Estimated by a model fitted to DFT

At the estimated r2SCAN+rVV10 level, P4/mbm V3B2(201) on P4/nmm AgLaOS(001) (remark: this method failed a lab check: work of separation) shows a work of separation of 2.27 J/m². According to estimated r2SCAN+rVV10, α-Ti$_3$SiC$_2$ (0001) with a 413 MAX phase AlTi$_4$N$_3$ (0001) overlayer has a work of separation of 5.82 J/m². At the estimated r2SCAN+rVV10 level, Cu3Au-type HfIr$_3$ (100) with a hexagonal VB$_2$ (10-12) overlayer shows a work of separation of 5.54 J/m². At the estimated r2SCAN+rVV10 level, orthorhombic Ti$_6$Ge$_5$ (010) with a cubic ScS (100) overlayer shows a work of separation of 1.52 J/m². According to estimated r2SCAN+rVV10, cubic TbHg (100) with a tetragonal Ba$_2$Nb$_5$O$_9$ (001) overlayer has a work of separation of 2.23 J/m². According to estimated r2SCAN+rVV10, tetragonal MgSiAs$_2$ (110) with a D0a Cu$_3$Al (021) overlayer (remark: this method failed a lab check: work of separation) has a work of separation of 1.63 J/m². At the estimated r2SCAN+rVV10 level, hexagonal Pt$_2$B (0001) with a cubic LuRh$_2$ (111) overlayer shows a work of separation of 4.24 J/m². At the estimated r2SCAN+rVV10 level, the Al (111)–Ni$_2$Si (101) interface (remark: this method has passed no lab check, and failed one on pairs that react) shows a work of separation of 3.13 J/m².